A fitted model's guesses for known or invented materials (not calculations).

ML-r²SCAN+D4 gives a monoclinic As3 Br7 Mg6 Rb2 Sr1(13-1) slab (Pm) a surface formation energy of 0.38 J/m2. ML-r²SCAN with HSE06's shift predicts that amorphous B₂₂La₉.₆Y₆Al₂.₄O₆₀ (remark: a learned potential made the glass; this method failed a lab check) has an estimated optical gap E_opt from Tauc extrapolation of 6.42 eV. ML-r2SCAN meta-GGA gives Re₃Pt on amorphous ZrO₂, interfacial oxygen 7 nm⁻² (remark: a learned potential made the glass) an unrelaxed Wad of 2.42 J/m2. ML-HSE06 hybrid DFT gives a Mg dopant on a Ga site in triclinic Au1 Ga3 O6 (P-1) (remark: further charges may be stable) a trap level Et − Ev (−/0) of 0.67 eV. ML-r2SCAN meta-GGA predicts that tetragonal As5 Ga1 In4 (I-4) (temperature: 300) has a Tr(κL)/3 of the isotopically pure material at 300 K (BTE, r2SCAN functional) of 17.9 W/(m K). ML-r²SCAN+rVV10 predicts that an Ag₂ZnSiS₄(010)/BAs(110) stack (remark: this method failed a lab check) has an interfacial work of separation of 0.67 J/m2. ML-HSE06 hybrid DFT gives Cu8Ru7WO16 (P1) an estimated band gap Eg of 0.50 eV. ML-r²SCAN+rVV10 with HSE06 band edges predicts that F-43m GaN(110) on P63/mmc MoSe2(0001) has a valence-band edge of the film above that of the substrate of -1.04 eV. ML-r2SCAN meta-GGA gives amorphous SiO2/HfO2 with an oxide layer of 75% Nd and 25% Sc (remark: a learned potential made the glass; this method failed a lab check; the HfO2 is largely crystalline) a ΔVth of -0.492 V. ML-r2SCAN meta-GGA gives an orthorhombic Ga3 Nb2(012) slab (Cmcm) a surface formation energy of 1.56 J/m2. ML-r²SCAN+rVV10 with HSE06 band edges predicts that the Ag(111)/InN(10-10) interface (remark: this method failed a lab check) has an n-type barrier height of -0.51 eV. ML-r2SCAN meta-GGA gives a neutral Mg vacancy in Y3Mg2Zr3Ti9Au (Immm) (Mg-rich) a defect formation enthalpy ΔHf of 1.80 eV. ML-r²SCAN+rVV10 predicts that amorphous SiSbSeS (atomic ratio Si:Sb:Se:S = 6:37:45:12) (remark: a learned potential made the glass) has a per-atom formation energy of -0.22 eV/atom. ML-r2SCAN meta-GGA gives Ge2C (C2/m) an estimated band gap Eg of 0.00 eV. ML-r2SCAN meta-GGA gives the (10-17) surface of Tb2VO2Se2 (R-3m) a surface formation energy of 0.87 J/m2. ML-r2SCAN meta-GGA predicts that La2MgSi3 (P-6m2) has a shear modulus of 50 GPa.